Properties predicted by machine learning for materials that may not exist.

ML-r²SCAN run on Ca₂TeO₅ (C2/c, #15) finished: highest phonon frequency = 779 cm-1
ML-r²SCAN run on HfTi4Mn (C2/m) finished: interband ε2 (1 eV) = 37
ML-r²SCAN run on Nd₂Cu(SO₄)₂(TeO₃)₂ (P1̄, #2), at 300 K finished: heat capacity weighted anharmonic linewidth percent of frequency = 2.9
ML-r²SCAN run on VNiB₆ (P4/mmm, #123) finished: largest spin moment within a sphere = 0.7 μB
ML-r2SCAN+rVV10 run on BaScAgS₃ (P2₁/m, #11) finished: estimated gap slope with log volume = 1.3 eV
ML-r2SCAN+rVV10 with HSE06 band edges run on RbBr(110) [Fm3̄m]/YInO₃(101̄0) [P6₃cm] interface finished: conduction offset (film less substrate) = 1.3 eV
ML-r2SCAN+rVV10 run on Sc₃SbS₃ (I4₁32, #214) finished: cohesive energy = 5.4 eV/atom
ML-r²SCAN run on NiZnGa (Pmmm, #47) finished: Poisson ratio = 0.29
ML-r2SCAN with HSE06 band edges run on Ag₂Ga₂SeTe₃ (C2, #5), vacancy on the Ga sublattice (VGa), in the growth that favours it most (remark: further charges may be stable) finished: formation energy with Fermi level at valence band top (charge 0) = 2.0 eV
ML-r²SCAN run on Sr₄BaAu₂O₈ (I4/mmm, #139) finished: estimated gap slope with log volume = -0.2 eV
ML-r²SCAN run on V₄OsC₂ (P6₃/mmc, #194) finished: Young's modulus = 377 GPa
ML-r²SCAN run on HfCoAl (P3m1, #156) finished: spin polarisation at Fermi level = 8 %
ML-r²SCAN run on Ca2SeF2 (I4/mmm) finished: elastic constant (C66) = 34 GPa
ML-HSE06 + SOC run on GaAs₁₋ₓPₓ (x = 0.875)–Al₀.₉₃₇₅Ga₀.₀₆₂₅As₀.₆₂₅P₀.₃₇₅ heterointerface, (110) orientation, at the in-plane lattice constant of Ge finished: estimated first layer's gap = 1.7 eV
ML-r²SCAN run on HfZr₄C₄ (P4₁, #76) finished: Debye temperature = 585 K
ML-r2SCAN+rVV10 run on Hf₈RuPt₃S₁₈O₆ (C2, #5) finished: highest phonon frequency = 615 cm-1